Estimates from a network trained on simulations for known or invented materials (not first-principles results):

When VTiTc (space group Imma, orthorhombic) is calculated with ML-DFT (r2SCAN), the shear modulus is 74 GPa.